Formula & Space group & Method & Reflectance (650 nm) [%] \\
\hline
CuFSe$_2$ & Cm & ML-r2SCAN+rVV10 & 44.1 \\